Properties predicted by machine learning.

crystal; method; remark; ΔE_v (first layer relative to the second layer) [eV]
interface of GaP0.8125As0.1875 with ZnTe0.0625Se0.9375, pseudomorphic on Al0.625Ga0.375P(001); ML-HSE06+SOC; this method failed a lab check; 0.2
In0.9375Al0.0625As0.9375Sb0.0625/InP on GaSb(110); ML-HSE06+SOC; this method failed a lab check; 0.3
interface of Ge0.875Si0.125 with Al0.4375In0.5625P, pseudomorphic on Ge(110); ML-HSE06+SOC; this method failed a lab check; 1.2
In0.9375Ga0.0625Sb/In0.75Al0.25As0.75Sb0.25 on InAs(110); ML-HSE06+SOC; this method failed a lab check; 0.9
interface of Sn0.125Ge0.875 with Sn0.03125Ge0.96875, pseudomorphic on Si0.25Ge0.75(001); ML-HSE06+SOC; this method failed a lab check; 0.2
interface of AlSb with Al0.6875In0.3125As, pseudomorphic on InAs0.9375Sb0.0625(001); ML-HSE06+SOC; this method failed a lab check; 0.3
GaAs0.5625Sb0.4375/In0.375Ga0.625P on GaAs(110); ML-HSE06+SOC; this method failed a lab check; 1.1
interface of InAs with CdSe, pseudomorphic on Al0.4375Ga0.5625Sb(001); ML-HSE06+SOC; this method failed a lab check; 0.8
interface of Al0.125Ga0.875As0.625Sb0.375 with AlSb, pseudomorphic on GaSb(110); ML-HSE06+SOC; this method failed a lab check; 0.2
interface of Mg0.8125Zn0.1875Se with ZnTe, pseudomorphic on InAs(110); ML-HSE06+SOC; this method failed a lab check; -1.5
interface of GaAs with Ga0.5In0.5As, pseudomorphic on InP(001); ML-HSE06+SOC; this method failed a lab check; 0.2
interface of Ga0.5In0.5P with Al0.125Ga0.875As0.75Sb0.25, pseudomorphic on GaAs(001); ML-HSE06+SOC; this method failed a lab check; -0.8
interface of Mg0.3125Cd0.6875S with Ga0.375In0.625As, pseudomorphic on InP(001); ML-HSE06+SOC; this method failed a lab check; -1.6
interface of Ge with CdS, pseudomorphic on Ge0.9375Sn0.0625(110); ML-HSE06+SOC; this method failed a lab check; 1.9
Ge0.96875Sn0.03125/Zn0.1875Cd0.8125S on Ge(110); ML-HSE06+SOC; this method failed a lab check; 2.0
interface of GaAs with AlP0.4375As0.5625, pseudomorphic on Hg0.1875Cd0.8125S(110); ML-HSE06+SOC; this method failed a lab check; 0.7